# Output of a DFT surrogate for materials that may not exist (not calculations)

ML-r2SCAN predicts that Hf2TiBe8Cu4C9 [P4/mmm, #123] has a cohesive energy of 5.72 eV atom⁻¹.
ML-r2SCAN+rVV10 gives Ca3MgS4 [Pm-3m, #221] a cohesive energy of 4.80 eV atom⁻¹.
ML-r2SCAN gives La3Ag4Al2Ga2 [P-3m1, #164] a cohesive energy of 3.69 eV atom⁻¹.
ML-r2SCAN gives InAgSe3 [R-3c] a cohesive energy of 2.85 eV atom⁻¹.
ML-r2SCAN predicts that LaBiSb [Fmmm] has a cohesive energy of 3.92 eV atom⁻¹.
ML-r2SCAN predicts that SrTiW29Al4Sb2B32 [Cm, #8] has a cohesive energy of 6.96 eV atom⁻¹.
ML-r2SCAN+rVV10 gives RbLi2PS4 [I-42m, #121] a cohesive energy of 3.60 eV atom⁻¹.
ML-r2SCAN+rVV10 predicts that YPaCl5 [C2/c, #15] has a cohesive energy of 4.90 eV atom⁻¹.
ML-r2SCAN predicts that CrNi2Ir [Pmm2] has a cohesive energy of 4.99 eV atom⁻¹.
ML-r2SCAN+rVV10 gives PbGe2Br6 [C2/m, #12] a cohesive energy of 2.90 eV atom⁻¹.
ML-r2SCAN gives Sc5HfCu3 [P63/mcm] a cohesive energy of 4.33 eV atom⁻¹.
ML-r2SCAN predicts that CdSiTe2S [C2221, #20] has a cohesive energy of 3.04 eV atom⁻¹.
ML-r2SCAN gives Ti2TcO6 [P-31m, #162] a cohesive energy of 6.37 eV atom⁻¹.
ML-r2SCAN predicts that ScNbNi2 [P4/mmm] has a cohesive energy of 5.17 eV atom⁻¹.
ML-r2SCAN gives Hf4Mn3Ni [Pmmm, #47] a cohesive energy of 5.09 eV atom⁻¹.
ML-r2SCAN gives CaSnN2 [C2/c, #15] a cohesive energy of 4.30 eV atom⁻¹.